# Surrogate-model predictions for known or invented materials (not simulated directly)

1. Ba7MgRu16O48 (P31m): ML-r²SCAN effective hole mass along the crystallographic c axis 15.6 m_0
2. Ga₇PoSe₉ (R3m): ML-r2SCAN+rVV10 effective hole mass along the crystallographic c axis 2.25 m_0
3. CsZnBr₃ (Cmc2₁): ML-r2SCAN+rVV10 effective hole mass along the crystallographic c axis 4.3 m_0
4. SrInBiF₆ (P-31c): ML-r2SCAN+U effective hole mass along the crystallographic c axis 1.37 m_0